* interface between CaIr and SiO$_2$: ML-r2SCAN (remark: a learned potential made the glass; this method failed a lab check) effective work function (EWF) 3.03 eV
* (01-12)-oriented LiAlAu$_2$ surface (R-3): ML-r2SCAN vacuum work function 3.99 eV
* amorphous SiO2/HfO2 with an oxide layer of 75% Lu and 25% Sc: ML-r2SCAN (remark: a learned potential made the glass; this method failed a lab check; the HfO2 is largely crystalline) threshold voltage shift -0.216 V
* amorphous Si77Al23 oxynitride with 74% N: ML-r2SCAN with HSE06's shift (remark: a learned potential made the glass; this method failed a lab check) predicted Tauc band gap 4.83 eV
* Os$_3$Fe (R-3m): ML-r2SCAN predicted energy gap 0.00 eV
* ZnSe(001)/Mg$_2$Cu interface: ML-r2SCAN with HSE06 band edges (remark: this method failed a lab check) E$_c$ − E$_F$ at the interface 0.53 eV
* Ca$_2$In$_5$Bi (P4/mmm): ML-r2SCAN predicted energy gap 0.00 eV
* YScS$_3$ (Fddd): ML-r2SCAN predicted energy gap 1.67 eV
* a-Si-Sr-Al-O (cation ratio Si:Sr:Al = 52:25:23): ML-r2SCAN (remark: a learned potential made the glass) formation energy E$_f$ -3.11 eV atom⁻¹
* amorphous Lu90B10 oxide: ML-r2SCAN+rVV10 (remark: a learned potential made the glass) ΔE$_f$ -3.61 eV atom⁻¹
* 4H-SiC(000-1)/NbB interface: ML-r2SCAN with HSE06 band edges (remark: this method failed a lab check) E$_c$ − E$_F$ at the interface 1.56 eV
* PrCd(110) (Pm-3m)/NaMgF$_3$(001) (Pnma) stack, lattice match 3: ML-r2SCAN+rVV10 (remark: this method failed a lab check) interface separation energy 0.85 J/m^2